# Neural-network predictions for possibly hypothetical materials (not simulated directly)

[ML-r²SCAN+rVV10 with HSE06 band edges] tetragonal Pd4Se(100) on top of cubic GaAs(110) (remark: this method failed a lab check): n-type SBH = 0.76 eV
[ML-r2SCAN] tetragonal PbGeO4 (space group I41md, no. 109), neutral Ge monovacancy (V_{Ge}), Ge-rich: formation energy E_f = 9.78 eV
[ML-r2SCAN] H37B39Se24 glass (ρ = 2.069 g/cm³) (remark: a learned potential made the glass): static dielectric constant ε0 = 8.5
[ML-r2SCAN] 45.7SrO–45.7SiO2–8.7Y2O3 glass (mol%) (remark: a learned potential made the glass): formation energy = -3.27 eV per atom
[ML-r²SCAN with HSE06 band edges] Ti3Rh5/InAs(100) interface (remark: this method failed a lab check): n-type SBH = -0.33 eV
[ML-r²SCAN+rVV10] Ba2TeSe (space group R-3m): mh = 0.79 m₀
[ML-r²SCAN with HSE06 band edges] TiRh3/SiGe(110) interface (remark: this method failed a lab check): n-type SBH = 0.76 eV
[an ML model of a dielectric-dependent hybrid+SOC] β-Ga1.5Al0.5O3–β-In0.5Al1.5O3 heterointerface on β-Al0.25In0.25Ga1.5O3(010) (remark: this method failed a lab check): conduction-band offset (β-Al1.5In0.5O3 minus β-Al0.5Ga1.5O3) = 0.37 eV
[ML-r2SCAN] monoclinic La3Sc4CrTe6Se6 (space group P21, no. 4), temperature: 300: lattice contribution to the thermal conductivity at room temperature (directional average, single isotope per element, r2SCAN + BTE) = 1.11 W/(m·K)
[ML-r2SCAN] monoclinic Ca12TaSb10OsAu3 (space group Pc, no. 7): average linear thermal expansion coefficient at room temperature = 13.9 ppm/K
[ML-r2SCAN] orthorhombic La3GaO6 (space group Cmc21, no. 36): rigidity modulus = 48.3 GPa
[ML-r2SCAN] trigonal Hf3Te7 (space group P-3, no. 147): rigidity modulus = 15.1 GPa